Output of a DFT surrogate for materials that may not exist (not simulated directly)

We ran ML-r2SCAN+rVV10 on amorphous bismuth lanthanum titanium oxide (La/(Bi+La+Ti) = 0.38, Ti/(Bi+La+Ti) = 0.14) (remark: a learned potential made the glass) and found that its density (d) is 7.0 g/cc.